Estimates from a network trained on simulations for possibly hypothetical materials

Compound  Space group  System  Theory  Remark  Ionization potential [eV]
tetragonal SmSCl(001) slab  P4/nmm, #129  from the bulk band edges  ML-HSE06  4f levels left out  7.08
tetragonal Sc2GeTe(101) slab  I-42d, #122  from the bulk band edges  ML-r2SCAN+rVV10  -  4.30
rhombohedral gadolinium tungsten oxide (Gd6WO12)  R-3, #148  (0001) slab, from the bulk band edges  ML-HSE06  -  6.81
BaMnOSe  Cmcm  (130) surface, from the bulk band edges  ML-r²SCAN  -  3.81